Q: What does ML-r2SCAN give for the Ca-Pd-Ag compound Ca2PdAg in Fm-3m?
A: The C_abs/V of a small sphere in water (700–1350 nm) is 4.27 μm²/μm³.

Task: estimate the ML-r2SCAN+rVV10 result for the Ba-Au-Bi-Zr compound Ba2Au4BiZr3 in P-4m2.
Answer: C_abs/V of a small sphere in water (700–1350 nm) 6.41 μm²/μm³

Task: estimate the ML-r2SCAN result for V7Fe8SiNi14Ru4 in Cc.
Answer: C_abs/V of a small sphere in water (700–1350 nm) 2.95 μm²/μm³

Task: estimate the ML-r2SCAN result for the La-Zn-Sn compound La6Zn5Sn in Cmmm.
Answer: C_abs/V of a small sphere in water (700–1350 nm) 4.49 μm²/μm³

Task: estimate the ML-r2SCAN result for the Mg-Au compound Mg3Au4 in R-3.
Answer: C_abs/V of a small sphere in water (700–1350 nm) 2.07 μm²/μm³

Task: estimate the ML-r2SCAN result for Hf2Zr2Ga2CuPt2 in Cmcm.
Answer: C_abs/V of a small sphere in water (700–1350 nm) 5.01 μm²/μm³

Task: estimate the ML-r2SCAN result for the Cu-Au-Al compound Cu2Au3Al2 in C2/m.
Answer: C_abs/V of a small sphere in water (700–1350 nm) 3.34 μm²/μm³

Task: estimate the ML-r2SCAN result for hafnium silicide (Hf2Si) in P-62m.
Answer: C_abs/V of a small sphere in water (700–1350 nm) 3.51 μm²/μm³

Task: estimate the ML-r2SCAN result for Sr9LaVSiGe12 in P1.
Answer: C_abs/V of a small sphere in water (700–1350 nm) 5.00 μm²/μm³

Q: What does ML-r2SCAN give for the Sc-Zr-Cu compound ScZrCu2 in I4/mmm?
A: The C_abs/V of a small sphere in water (700–1350 nm) is 6.87 μm²/μm³.

Task: estimate the ML-r2SCAN result for the Mg-Sc-Zn-Au compound Mg8Sc4Zn3Au3 in Pmm2.
Answer: C_abs/V of a small sphere in water (700–1350 nm) 4.47 μm²/μm³

Task: estimate the ML-r2SCAN result for YPt6Ga4 in P-6m2.
Answer: C_abs/V of a small sphere in water (700–1350 nm) 5.44 μm²/μm³